compound & space group & theory & elastic tensor component C$_{66}$ [GPa] \\
\hline
Ca1 Cu1 P2 Pd1 & Fmmm, orthorhombic & ML-r²SCAN & 29.9 \\
Ag2 Hg3 O3 S7 Si3 & Pc, monoclinic & ML-r2SCAN+rVV10 and r2SCAN & 14.0 \\